Output of a DFT surrogate for known or invented materials (not first-principles results)

formula; symmetry; case; method; result
Ba2SrNi3; R3; -; ML-r2SCAN+rVV10; lead of parallel spins over the best other order -1 meV per magnetic atom
LaSc4Zn5; P4/mmm; -; ML-r²SCAN; daylight through a 10 nm film 26.3 %
Rb2Ca8As6HF; I-4; -; ML-r²SCAN; r2SCAN gap without the coupling 1.82 eV
La6Mn9CoI3O36; P63; -; ML-r²SCAN; log moment slope with log volume 0.27
Ba2Mn(BO3)2; C2/m; -; ML-r2SCAN+U; elastic constant (C11) 192 GPa
BaLaNaTeSe2; Cmcm; -; ML-r2SCAN+rVV10 and r2SCAN; total infrared intensity 1218 km/mol
Fr3CrH6; Fm-3m; -; ML-r²SCAN; formation energy with spin-orbit coupling -0.25 eV/atom
Cu5Se8; C2/m; -; ML-r²SCAN; elastic constant (C13) 36 GPa
orthorhombic MoO3(100)/NaInF4(010) [Cmcm]; -; -; ML-r2SCAN+rVV10 with HSE06 band edges; conduction offset (film less substrate) -3.47 eV
Si10H14Cl2MnN2O2; P-1; -; ML-r2SCAN+rVV10; Curie Weiss temperature -8 K
Np2Tl3Cu3O11; Amm2; -; ML-r2SCAN+U; largest spin moment within a sphere 0.90 μB
Ca4P6N12S; I-43m; -; ML-r2SCAN shifted to the HSE06 gap; direct absorption at 589 nm 0.0 per μm
YIn6Cu4Sn6; P4mm; -; ML-r²SCAN; interband ε2 (5 eV) 3.66
CaLaCuZn; F-43m; -; ML-r²SCAN; transverse sound speed 2.16 km/s
WS7O4; P3m1; -; ML-r2SCAN+rVV10; hole mass (along c) 6.4 m_e
PtInBr; Pmmn; -; ML-r²SCAN; cohesive energy 3.80 eV/atom
Ba2PtIn; Amm2; -; ML-r²SCAN; states at the Fermi level 0.77 per eV per atom
TaIn9; P4/mmm; -; ML-r²SCAN; Young's modulus 32.4 GPa
Sr2RhAgCu6; C2/m; -; ML-r²SCAN; sunlight absorbed by an opaque piece 39.7 %
Sc2WS6; P321; at 300 K; ML-r²SCAN; lattice thermal diffusivity 1.41 mm²/s
Ba3MnBi4Rh2; C2/m; -; ML-r2SCAN+rVV10; elastic constant (C12) 33 GPa
Sr2TmGeIr2PtAu; R3m; -; ML-r²SCAN; formation energy with spin-orbit coupling -0.74 eV/atom
Sc3Bi3ZrSe8; P-6m2; -; ML-r2SCAN+rVV10; zero point energy 25.3 meV/atom
Y4BiSbS2; P2/m; -; ML-r2SCAN+rVV10; interband ε2 (0.5 eV) 18.4